Note: every value here is a machine-learned estimate of the named method's result; none was calculated or measured. Some random noise has been added.

Within ML-predicted r2SCAN+rVV10, the work of separation for Au(111) on Pt-ended delafossite-type PtCoO2(0001) with Zr at 4.2 atoms per nm² where the two meet (remark: this method has passed no lab check, and failed one on pairs that react) comes to about 3.0 J/m².
Within the ML-predicted r2SCAN+rVV10 approximation, the relaxed work of separation for a film of RuAl(110) on YOF(0001) (rhombohedral oxyfluoride structure) with an amount of S equivalent to 0.19 ML at the interface (remark: this method failed a lab check: a work of adhesion's change between two substrates) takes the value 0.47 J/m2.
We consider the Ta(110)-on-MoN(10-10) (δ-MoN structure) interface carrying N at a dose of 4.7e14 cm^-2 (remark: this method has passed no lab check, and failed one on pairs that react), for which the ML-predicted r2SCAN+rVV10 relaxed work of adhesion is 2.5 J/m².
Based on ML-predicted r2SCAN+rVV10, the work of separation for In(101) in contact with LiNbO3(11-20) (lithium niobate structure) across an interface containing H impurities at 1.3e15 cm⁻² (remark: this method failed a lab check: a work of adhesion's change between two substrates) is estimated at 0.3 J/m².
Within the ML-predicted r2SCAN+rVV10 approximation, the interfacial work of separation for Cu(001) on TaN-ended Ta2N(-12-11) (ε-Fe2N structure) with 11.8 atoms/nm² of Mg trapped beneath the film (remark: this method has passed no lab check, and failed one on pairs that react) takes the value 2.5 J/m2.
ML-predicted r2SCAN | the Rh(001)/ZnGa2O4(001) (spinel structure) stack with 4.3 atoms/nm² of S between the layers (remark: not checked against measurements) | relaxed work of separation (cost per unit area of detaching the film, with the impurity on the more favourable face) | 0.1 J/m2
Based on ML-predicted r2SCAN+rVV10, the separation energy per unit area (after relaxation, impurity kept on the side that minimizes the energy) for Au(001) bonded to CuAl2-type Ta2B(101) with an amount of F equivalent to 1.06 ML in between (remark: this method has passed no lab check, and failed one on pairs that react) is estimated at 0.4 J/m2.
If you need the relaxed work of separation (impurity left on the energetically preferred surface) for Ni(111) deposited over 12.3 atoms of Cl per square nanometre on MgGa2O4(001) (spinel structure) (remark: this method failed a lab check: a work of adhesion's change between two substrates), ML-predicted r2SCAN+rVV10 gives 0.4 J/m².
In the ML-predicted r2SCAN description of the Ga(010)/rutile-type TiO2(110) boundary decorated with Cl at a coverage of 1/3 ML (remark: not checked against measurements), the work of separation (relaxed separated slabs minus the joined interface, per unit area, with the impurity on its preferred side) is 0.6 J/m².
The ML-predicted r2SCAN result for the relaxed separation energy per unit area of Rh(111) deposited over S at an areal density of 10.4 nm^-2 on O-ended delafossite-type PdCoO2(0001) (remark: not checked against measurements) is about 0.18 J/m².
ML-predicted r2SCAN puts the interfacial work of separation (both surfaces relaxed, impurity retained by the one that binds it more strongly) for an interface holding a sheet density of 1.3e15 H atoms per cm² between Cu(001) and TiSi-ended Ti5Si3(10-11) (Mn5Si3 structure) (remark: not checked against measurements) at about 1.60 J/m².
Here the separation energy per unit area (after relaxation, impurity kept on the side that minimizes the energy) for the Tl(0001)/MoB2(01-12) (rhombohedral MoB2 structure) interface after the addition of 8.5 atoms of S per square nanometre (remark: this method has passed no lab check, and failed one on pairs that react) is given by ML-predicted r2SCAN+rVV10 as 0.63 J/m2.
Entry for Pd(001) deposited over Zr at 3/4 monolayer coverage on corundum-type Al2O3(11-20) (remark: not checked against measurements): ML-predicted r2SCAN relaxed work of separation = 1.85 J/m².
We report the ML-predicted r2SCAN+rVV10 relaxed work of separation for NiAl(110) in contact with rhombohedral perovskite-type LaAlO3(10-10) across an interface containing O at 4.3 atoms per nm² (remark: this method failed a lab check: a work of adhesion's change between two substrates) as 1.22 J/m2.
